Estimated by a model fitted to DFT

According to ML-estimated r2SCAN+rVV10, P63/mmc PtSb(10-11) on R-3c Ni3C(01-12) has an interface separation energy of 3.07 J/m^2.
At the ML-estimated r2SCAN+rVV10 level, a fcc Cu (111)/trigonal SrMg2As2 (10-11) junction (remark: this method failed a lab check: work of separation) shows an interface separation energy of 1.22 J/m^2.
According to ML-estimated r2SCAN+rVV10, Fm-3m Al(100) on Pnma TlAgTe(100) (remark: this method failed a lab check: work of separation) has an interface separation energy of 0.87 J/m^2.
At the ML-estimated r2SCAN+rVV10 level, a rock-salt LiF (100)/monoclinic SrBi2O4 (100) junction shows an interface separation energy of 0.28 J/m^2.
According to ML-estimated r2SCAN+rVV10, a cubic TiIr3 (100)/cubic RbI (100) junction (remark: this method failed a lab check: work of separation) has an interface separation energy of 0.72 J/m^2.
At the ML-estimated r2SCAN+rVV10 level, P6/mmm YSi2(10-10) on F-43m InP(100) (remark: this method failed a lab check: work of separation) shows an interface separation energy of 1.95 J/m^2.
According to ML-estimated r2SCAN+rVV10, TiAl-terminated Ti3AlN (111) (antiperovskite type) with a Zn (0001) overlayer (remark: this method has passed no lab check, and failed one on pairs that react) has a work of interfacial separation per unit area of 2.78 J/m^2.
At the ML-estimated r2SCAN+rVV10 level, a hexagonal Ta2GaC (0001)/hexagonal ZrNi3 (10-10) junction shows an interface separation energy of 5.39 J/m^2.